Surrogate-model predictions

Calculations on I41/amd Sn(100) on P-43m Cu3TaTe4(110) with ML-r2SCAN+rVV10 (remark: this method failed a lab check: work of separation) yield a work per unit area to separate the interface into two free surfaces of 0.69 J/m². With ML-r2SCAN+rVV10, we obtain for P63/mmc Cd(0001) on P63/mmc Tb(0001) a work per unit area to separate the interface into two free surfaces of 1.95 J/m².